Surrogate-model predictions

- tungstenite (WS<sub>2</sub>) [P6<sub>3</sub>/mmc], Na interstitial defect paired with W-site Mg: surrogate HSE06 hybrid DFT (remark: shallow levels aren't counted) transition level above valence band (0/-1) 0.15 eV
- wurtzite AlN, K interstitial defect paired with Al-site Mn: ML-HSE06 hybrid DFT binding energy (positive if they attract) (Mn_Al(0) + K_i(+1) → Mn_Al–K_i(+1)) 0.37 eV
- HfZrO<sub>4</sub> [Pc], Be interstitial defect paired with Zr-site Ag, an ordered alloy: ML-HSE06 hybrid DFT binding energy (positive if they attract) (between neutral defects) 7.82 eV
- YOF [R-3m], Si migration by the interstitial mechanism, rhombohedral, charge 0: estimated HSE06 hybrid DFT migration barrier 1.29 eV
- beta-Si<sub>3</sub>N<sub>4</sub>, Na interstitial defect paired with Si-site Hf: surrogate HSE06 hybrid DFT binding energy (positive if they attract) (Hf_Si(0) + Na_i(+1) → Hf_Si–Na_i(+1)) 0.25 eV
- ZnSe [F-43m], Ag migration by the interstitial mechanism, zinc-blende, charge +2: estimated r2SCAN meta-GGA migration barrier 0.45 eV
- zinc-blende InP, P-site S paired with In-site Hf: ML-estimated HSE06 hybrid DFT binding energy (positive if they attract) (Hf_In(+1) + S_P(+1) + 2 e⁻ → Hf_In–S_P(0)) -0.35 eV
- alpha-quartz SiO<sub>2</sub> [P3<sub>2</sub>21], Fe interstitial defect paired with Si-site Sn: surrogate HSE06 hybrid DFT (remark: shallow levels aren't counted) transition level below conduction band (0/-1) 1.26 eV